P3121 BiPO4(0001) on P21 HfZrO4(001) [ferroelectric hafnia (100)] by ML-r²SCAN+rVV10 with HSE06 band edges → valence band offset (film relative to the substrate) 0.15 eV
double-layer TaMoTe2 by ML-r²SCAN+rVV10 (remark: this method failed a lab check) → interlayer separation energy 0.371 J/m^2
cubic yttrium cobalt germanide (Y3Co6Ge2) in Im-3m, #229 by ML-r²SCAN, quasi-harmonic to first order → direction-averaged linear expansion coefficient α_L(300 K) computed with the r2SCAN functional 13.4 10⁻⁶/K
monoclinic Ca5Mg5O2Se3Te5 in C2/c, #15 by ML-r2SCAN → electronic contribution to the dielectric constant from r2SCAN 5.85